CdO2 (I4/mmm), (001) surface
functional: ML-r²SCAN+rVV10
valence band maximum below the vacuum level: 5.3 eV

SmBiO$_{4}$ (P4/mmm)
functional: ML-HSE06
remark: 4f levels left out
predicted band gap: 1.2 eV